Estimates, from a fitted model

For each compound: ML-estimated band gap [eV]; ML-estimated bulk modulus [GPa]
Sn0.02Ge0.98Se is 1.14 35.1
Na6PbS4 is 2.33 29.5
Nd4YInS9 is 2.11 73
Mg(ScTe2)2 is 1.22 44.4
SnH5CI1.2Br1.8N2 is 2.01 10.3
Yb2W3O12 is 4.10 90
PtSnSe4 is 1.00 41.7
Sr2Ag9Se3Br7 is 1.80 34.8
Ge0.08Pb0.9Se0.92S0.1 is 0.31 48.4
NaNbAg2S4 is 2.38 20.9
KCeZnTe3 is 1.72 20.0
BaSbS2N is 2.06 32.9
CoH4C6Al6 is 2.20 96
Eu0.96Sn0.04Se is 2.04 51
Hg7.5As4Cl5.97F0.03 is 1.76 29.9
Cd0.1Hg0.9Te is 0.15 43.6
NaGaRh4O8 (F-43m, No. 216) is 1.87 179
BiI0.14Br0.86 is 0.28 19.9
SrZnGeSe4 is 2.45 35.4
TiNa2I6O18 is 3.41 32.6
Ca4Se7 is 1.90 47.2
Cd4CsGa5Se11.04Te0.96 is 2.18 33.4
Al6Sb5Te is 1.64 55
K3Tb2Lu15S27 is 2.32 62